Machine-learning estimates (not calculations).

BeO (10-10) grown on KMnF3 (100) by ML-r²SCAN+rVV10 with HSE06 band edges => VBM of BeO relative to KMnF3 -1.17 eV
ZrSiO4 (100) grown on CaS (100) by ML-r²SCAN+rVV10 with HSE06 band edges => VBM of ZrSiO4 relative to CaS -2.87 eV
Ag3PO4 (100) grown on SnO2 (110), lattice match 3 by ML-r²SCAN+rVV10 with HSE06 band edges => VBM of Ag3PO4 relative to SnO2 1.51 eV
Fm-3m NaI(100) on C2/c Nb2O5(001), fit 2 by ML-r²SCAN+rVV10 with HSE06 band edges => VBM of NaI relative to Nb2O5 2.49 eV